These calculated values have been blurred a little, so none is exact.

With exchange and correlation described by approximate r²SCAN, the energy change on moving the impurity from bulk germanium to the interface for substitutional Zn on Ge or Si sites at the Ge/Si(110) interface (2D concentration of 0.8×10¹⁴ atoms per cm²) is about 0.1 eV.
Turning to substitutional Ga on Ge or Si sites at the Ge/Si(111) interface (2D concentration of 1.95×10¹⁴ atoms per cm²), the approximate r²SCAN energy change on moving the impurity from bulk silicon to the interface amounts to -0.49 eV.
Evaluating the energy change on moving the impurity from bulk silicon to the interface for the Si₀.₅Ge₀.₅/Si(111) heterojunction with Te on an interfacial Ge or Si site (2D concentration of 1.95×10¹⁴ atoms per cm²) (remark: the alloy is an ordered stand-in) with approximate r²SCAN gives about -0.05 eV.
The approximate HSE number for the energy change on moving the impurity from bulk silicon to the interface of substitutional Zn on Ge or Si sites at the Si/Si₀.₇₅Ge₀.₂₅(001) heterointerface (2D concentration of 1.66×10¹⁴ atoms per cm²) (remark: the alloy is an ordered stand-in) is about -0.28 eV.
The segregation energy from bulk Si₀.₂₅Ge₀.₇₅ obtained with approximate HSE for substitutional In on Ge or Si sites at the Ge/Si₀.₂₅Ge₀.₇₅(001) interface (2D concentration of 1.59×10¹⁴ atoms per cm²) (remark: the alloy is an ordered stand-in) is about -0.16 eV.
Estimated energy change on moving the impurity from bulk silicon to the interface for C in place of Ge or Si at the interface of Si0.75Ge0.25 on Si(001) (0.42×10¹⁴ per cm²) (remark: the alloy is an ordered stand-in) (approximate r²SCAN): about -0.04 eV.
For the energy change on moving the impurity from bulk silicon to the interface for magnesium occupying the silicon site at the interface of GaP grown on (001)-oriented silicon (2D concentration of 1.69×10¹⁴ atoms per cm²), the approximate HSE value is about -1.53 eV.
For Te in place of Ge or Si at the interface of Ge on Si(001) (1.69×10¹⁴ per cm²), the energy change on moving the impurity from bulk silicon to the interface expected from approximate HSE is 0.0 eV.
For the energy change on moving the impurity from bulk silicon to the interface for substitutional Te on Ge or Si sites at the Si/Si₀.₇₅Ge₀.₂₅(001) heterointerface (2D concentration of 1.66×10¹⁴ atoms per cm²) (remark: the alloy is an ordered stand-in), the approximate HSE value is -0.02 eV.
The approximate r²SCAN segregation energy from bulk In₀.₅Ga₀.₅P for Sc in place of Al, Ga or In at the interface of In0.5Al0.5P on In0.5Ga0.5P(001) (0.78×10¹⁴ per cm²) is about 0.01 eV.
According to approximate HSE, the energy change on moving the impurity from bulk silicon to the interface for the Si₀.₅Ge₀.₅/Si(111) heterojunction with Pb on an interfacial Ge or Si site (2D concentration of 1.95×10¹⁴ atoms per cm²) (remark: the alloy is an ordered stand-in) equals about 0.0 eV.
What does approximate r²SCAN give for the segregation energy from bulk In₀.₅Al₀.₅As of Zn replacing Al, Ga or In at the interface of In₀.₅Al₀.₅As grown on (001) In₀.₅Ga₀.₅As (2D concentration of 0.72×10¹⁴ atoms per cm²)? -0.1 eV.
